InNaTcF6 (indium sodium technetium fluoride) (P-31c, No. 163); ML-r2SCAN+rVV10; me* 29 m_e
Rb2KSbF6 (Fm-3m); ML-r²SCAN; me* 1.55 m_e
Fr2NaCeI6 (francium sodium cerium iodide) (Fddd, No. 70); ML-r2SCAN+U+rVV10; me* 46 m_e
ZnTi(VO3)2 (R-3); ML-r2SCAN+U; me* 6.6 m_e